# Surrogate-model predictions for possibly hypothetical materials (not calculations)

trigonal Cu6TiNbSe8 [P3m1] | ML-r2SCAN | formation enthalpy -0.58 eV per atom